Estimates for ideal, clean interfaces

Within surrogate r2SCAN+rVV10, I4/mcm SrS2(001) on Fm-3m HgF2(100) is found to have a W_sep of 2.45 J/m2.

P6/mmm VB2(10-11) on I-4 ZnAl2Se4(100) was studied in surrogate r2SCAN+rVV10 (remark: this method failed a lab check: work of separation), where its W_sep equals 0.67 J/m2.

Within surrogate r2SCAN+rVV10, ZnF2(110) on RbCl(110) is found to have a W_sep of 0.59 J/m2.

Fddd TiSi2(111) on Pm-3m ZrIr3(110) was studied in surrogate r2SCAN+rVV10, where its W_sep equals 5.17 J/m2.

LuMg(110) on Nb3Si(110) was studied in surrogate r2SCAN+rVV10, where its W_sep equals 3.03 J/m2.

Within surrogate r2SCAN+rVV10, LuS(100) on LuIr2(111) is found to have a W_sep of 3.01 J/m2.

Within surrogate r2SCAN+rVV10, HfSiS(001) on In2O3(100) (remark: this method failed a lab check: work of separation) is found to have a W_sep of 1.24 J/m2.

Within surrogate r2SCAN+rVV10, ZrMo2(111) on Mg4Nb2O9(0001) (remark: this method failed a lab check: work of separation) is found to have a W_sep of 2.49 J/m2.

Within surrogate r2SCAN+rVV10, CuTe(001) on ScAlN2(010) [wurtzite (10-10)] (remark: this method failed a lab check: work of separation) is found to have a W_sep of 0.74 J/m2.

Within surrogate r2SCAN+rVV10, Cmcm ZrGe2(010) on I4mm BaSrTi2O6(110) [perovskite (100)] (remark: this method failed a lab check: work of separation) is found to have a W_sep of 2.73 J/m2.

Within surrogate r2SCAN+rVV10, CuGaTe2(110) on KDyS2(10-14) is found to have a W_sep of 0.44 J/m2.

Im-3m Na(111) on P6222 NbGe2(0001) was studied in surrogate r2SCAN+rVV10, where its W_sep equals 1.13 J/m2.

Within surrogate r2SCAN+rVV10, YGa2(10-11) on Cu(100) is found to have a W_sep of 2.53 J/m2.

TaC(100) on AgCuS(110) was studied in surrogate r2SCAN+rVV10 (remark: this method failed a lab check: work of separation), where its W_sep equals 1.11 J/m2.

Within surrogate r2SCAN+rVV10, hexagonal C(0001) on cubic CdSe(111)A (remark: this method failed a lab check: work of separation) is found to have a W_sep of 0.21 J/m2.

Within surrogate r2SCAN+rVV10, Li2CeP2(0001) on KAuO2(001) is found to have a W_sep of 0.21 J/m2.

F-43m AlP(100) on P63/mmc TlInS2(0001) was studied in surrogate r2SCAN+rVV10, where its W_sep equals 0.35 J/m2.

P4/mmm CoPt(001) on Im-3m Na(110) was studied in surrogate r2SCAN+rVV10, where its W_sep equals 1.89 J/m2.

BiO2(111) on ScTaO4(110) was studied in surrogate r2SCAN+rVV10, where its W_sep equals 1.26 J/m2.

Pnma NiSi(111) on I4/m Ti5Te4(100) was studied in surrogate r2SCAN+rVV10, where its W_sep equals 1.3 J/m2.

Nb2Se(001) on TaGe2(10-10) was studied in surrogate r2SCAN+rVV10, where its W_sep equals 1.99 J/m2.

Pd4Se(110) on PdTe(0001) was studied in surrogate r2SCAN+rVV10, where its W_sep equals 2.59 J/m2.

Within surrogate r2SCAN+rVV10, the Ti(0001)–Al2O3(0001) (corundum type) interface (remark: this method failed a lab check: a work of adhesion's change between two substrates) is found to have a W_sep of 2.1 J/m2.

Within surrogate r2SCAN+rVV10, P63/mcm Hf5Ge3(0001) on Pmn21 Ag3AsS4(010) (remark: this method failed a lab check: work of separation) is found to have a W_sep of 3.72 J/m2.